Estimates, from a fitted model

For each compound: ML-estimated static dielectric constant ε_s; ML-estimated enthalpy of formation ΔH_f [eV per atom]; ML-estimated Debye temperature [kelvins]; ML-estimated H_V [GPa]
DyCrO2.92Se0.08, 18.5, -3.16, 512, 13
Nd2 Ni1 O6 Ti1, 24.2, -3.17, 480, 9
Ba6 Cl1 Nd1 O7, 22.7, -3.03, 270, 3.8
Co2 Se3 (space group R-3c, rhombohedral), 19.7, -0.36, 321, 4.5
B3 Dy1 O9 Sr3, 10.4, -3.26, 426, 6.0
Bi1 Nb2 Nd1 S8, 35.8, -1.12, 263, 2.4
Ba0.38Sr0.62TiO3, 642, -3.45, 477, 7.6
Ca0.56MnO3Sr0.44, 37.1, -2.56, 580, 10